About these data: all values are estimated by a machine-learned model of the named method and are neither calculated nor measured. Some random noise has been added.

Estimated r²SCAN | the Cu_i defect placed at the Sr5Ge3-on-Si(110) interface (remark: an idealized interface) | interface segregation energy (lowest-energy interface site minus semiconductor bulk site) | -1.22 eV
The estimated r²SCAN energy of segregation (dopant at the optimal interface site minus dopant in the semiconductor) for Zn occupying one Si site at the plane of contact between TiN and Si(111) (remark: an idealized interface) is -1.8 eV.
Evaluating the interface segregation energy (lowest-energy interface site minus semiconductor bulk site) for C substituting for Si at the junction of ScPd3 and Si(001) (remark: an idealized interface) with estimated r²SCAN gives about 0.0 eV.
System: S on a host lattice site at the HfN (rock salt)/Si(110) interface (remark: an idealized interface); functional: estimated r²SCAN; interfacial segregation energy: -2.59 eV.
The table lists the estimated r²SCAN segregation energy (final minus initial energy as the dopant leaves the semiconductor interior for the best interface site) for a substitutional Mg atom at the Ta/Si(110) interface (remark: an idealized interface) as about -2.2 eV.
At the estimated r²SCAN level, the bulk-to-interface segregation energy for the Bi-on-Si substitution at the buried interface of a-Zr0.9Al0.1O1.95-covered Si(001) (remark: an idealized interface; a learned potential made the glass) is about -0.66 eV.
The entry for Pd at an interstitial site at the Mo8P5 (relaxed from COD 1527600)/Si(111) interface (remark: an idealized interface) records the estimated r²SCAN dopant segregation energy (best interface site relative to the semiconductor interior, negative if the interface is preferred) as -1.4 eV.
For the interface segregation energy (referenced to the dopant inside the semiconductor, negative if the best interface site attracts it) for a single W interstitial located at the Si(110)/TaGe2 (CrSi2 type) boundary (remark: an idealized interface), the estimated r²SCAN value is about -3.0 eV.
For the dopant segregation energy (positive if the dopant prefers the semiconductor interior to every interface site) for the Sn-on-Si substitution located at the Si(001)/K (bcc) boundary (remark: an idealized interface), the estimated r²SCAN value is -0.8 eV.
With estimated r²SCAN, the segregation energy (negative when the best interface site is more stable than a site inside the semiconductor) for the Hf interstitial sitting between the Mo3Ge film and the Ge(111) surface (remark: an idealized interface) is -2.5 eV.
Evaluating the segregation energy per atom (most stable interface position minus a position inside the semiconductor) for YGe on Si(110) with an extra Mn atom between lattice sites at the interface (remark: an idealized interface) with estimated r²SCAN gives -2.8 eV.
